Output of a DFT surrogate (not first-principles results).

## tetragonal ScTiBiP in P4/nmm
ML-r²SCAN+rVV10 results
G-modulus: 39.1 GPa